# Estimates from a network trained on simulations (not simulated directly)

glassy germanium-arsenic-antimony-tellurium-selenium (13 at.% Ge, 19 at.% As, 16 at.% Sb, 34 at.% Te and 18 at.% Se) / ML-HSE06 (remark: a learned potential made the glass) / predicted energy gap excluding band tails: 1.51 eV
glassy Mg33Al11Ta1.8O54.1 / ML-r2SCAN (remark: a learned potential made the glass) / predicted band gap Eg including band-tail states: 3.61 eV
glassy Ta13.9Si12.9Mg6.3O66.9 / ML-HSE06 (remark: a learned potential made the glass) / predicted band gap Eg including band-tail states: 4.95 eV
glassy tin-germanium-arsenic-tellurium-selenium (13 at.% Sn, 10 at.% Ge, 22 at.% As, 27 at.% Te and 28 at.% Se) / ML-HSE06 (remark: a learned potential made the glass) / predicted energy gap excluding band tails: 1.54 eV
amorphous As80Ta20 oxide / ML-r2SCAN (remark: a learned potential made the glass) / predicted band gap Eg including band-tail states: 3.34 eV
glassy Sc16.6Si11.3Al9.8O62.3 / ML-r2SCAN (remark: a learned potential made the glass) / predicted band gap Eg including band-tail states: 4.23 eV
glassy Mg14.9La11.2Si11.6Ti2.4O59.8 / ML-r2SCAN (remark: a learned potential made the glass) / predicted band gap Eg including band-tail states: 3.75 eV
amorphous Si80Sc15Ti5 oxynitride with 33% N / ML-HSE06 (remark: a learned potential made the glass) / predicted band gap Eg including band-tail states: 3.63 eV
glassy Ta13.1Si10.8Y8.8O67.4 / ML-r2SCAN (remark: a learned potential made the glass) / predicted band gap Eg including band-tail states: 3.98 eV
glassy aluminum-germanium-antimony-tellurium-sulfur (15 at.% Al, 5 at.% Ge, 14 at.% Sb, 36 at.% Te and 30 at.% S) / ML-HSE06 (remark: a learned potential made the glass) / predicted energy gap excluding band tails: 1.74 eV
amorphous Ge23Ta16S61 / ML-r2SCAN+D3 (remark: a learned potential made the glass) / predicted energy gap excluding band tails: 1.96 eV
glassy Si18.2Y13.1Al5.1O63.6 / ML-r2SCAN (remark: a learned potential made the glass) / predicted band gap Eg including band-tail states: 4.66 eV
glassy silicon-antimony-sulfur (66 at.% Si, 12 at.% Sb and 22 at.% S) / ML-r2SCAN+D3 (remark: a learned potential made the glass) / predicted energy gap excluding band tails: 1.54 eV
amorphous Sb56Sc31Ta13 oxynitride with 23% N / ML-r2SCAN (remark: a learned potential made the glass) / predicted band gap Eg including band-tail states: 2.43 eV
glassy Si16.2Y13.6La7O63.2 / ML-r2SCAN (remark: a learned potential made the glass) / predicted band gap Eg including band-tail states: 4.54 eV
glassy gallium-arsenic-selenium-sulfur (15 at.% Ga, 47 at.% As, 30 at.% Se and 8 at.% S) / ML-r2SCAN+D3 (remark: a learned potential made the glass) / predicted energy gap excluding band tails: 1.48 eV
amorphous Ta54Si39Ba7 oxide / ML-r2SCAN (remark: a learned potential made the glass) / predicted band gap Eg including band-tail states: 3.84 eV
glassy germanium-silicon-selenium-sulfur (39 at.% Ge, 15 at.% Si, 33 at.% Se and 13 at.% S) / ML-HSE06 (remark: a learned potential made the glass) / predicted energy gap excluding band tails: 1.89 eV
glassy germanium-tellurium-selenium (50 at.% Ge, 11 at.% Te and 39 at.% Se) / ML-r2SCAN+D3 (remark: a learned potential made the glass) / predicted energy gap excluding band tails: 1.33 eV
amorphous As24Sb17Si14Te36Se9 / ML-r2SCAN+D3 (remark: a learned potential made the glass) / predicted energy gap excluding band tails: 1.23 eV
glassy Si26.8La8.2Y2.2O50.3N12.6 / ML-r2SCAN (remark: a learned potential made the glass) / predicted band gap Eg including band-tail states: 3.58 eV
amorphous Ga10Si3Se54Te33 / ML-HSE06 (remark: a learned potential made the glass) / predicted energy gap excluding band tails: 1.51 eV
glassy germanium-silicon (18 at.% Ge and 82 at.% Si) / ML-r2SCAN+D3 (remark: a learned potential made the glass) / predicted energy gap excluding band tails: 1.73 eV
amorphous Ge21Sb24Ga55 / ML-r2SCAN+D3 (remark: a learned potential made the glass) / predicted energy gap excluding band tails: 1.37 eV